Surrogate-model predictions

ML-estimated r2SCAN+rVV10 gives the HfB$_2$ (0001) (P6/mmm)/ZrRh$_3$ (111) (Pm$\bar{3}$m) interface a work of separation of 5.4 J m-2.